Estimates from a network trained on simulations (not first-principles results)

Sr2YUO6 (space group P42mc), (100) surface, from the bulk band edges; ML-r2SCAN+U; ionization energy: 3.88 eV
Sr$_3$HfSn$_2$O$_9$ (space group C2/c); ML-HSE06 hybrid DFT; estimated band gap: 4.96 eV
CsNiRhCl$_6$ (space group P3); ML-HSE06 hybrid DFT; estimated band gap: 3.45 eV
BaY$_{10}$Al$_2$ (space group Fmmm); ML-r2SCAN meta-GGA; unscreened plasma frequency: 1.62 eV
TaRh$_6$Bi (space group P2$_1$/c); ML-r2SCAN meta-GGA; formation energy from the elements: -0.31 eV/atom
CaAg on an O-terminated diamond(111) substrate; ML-r2SCAN with HSE06 band edges (remark: this method failed a lab check); electron Schottky barrier: 4.35 eV
β-Ga2O3/β-Al0.5In0.5GaO3 on β-Al0.25In0.25Ga1.5O3(001); an ML model of a dielectric-dependent hybrid + SOC (remark: this method failed a lab check); valence band discontinuity ΔE$_v$ (positive if higher in β-Ga$_2$O$_3$): -0.17 eV
CaNb$_3$C$_3$ (space group I4$_1$32); ML-r2SCAN meta-GGA; estimated band gap: 0.00 eV
Nd2O2Se (space group I4/mmm); ML-r2SCAN meta-GGA; total (electronic + ionic) dielectric constant: 20.6
non-crystalline 55.6Al$_2$O$_3$–15.4B$_2$O$_3$–29.1SiO$_2$ (mol%); ML-r2SCAN with HSE06's shift (remark: a learned potential made the glass; this method failed a lab check); estimated Tauc gap energy E$_T$: 6.18 eV
SrPtNi6 (space group P63/mmc); ML-r2SCAN meta-GGA; G: 63 GPa
YInTe2 (space group P2/m); ML-r2SCAN+rVV10; bulk modulus B: 26.9 GPa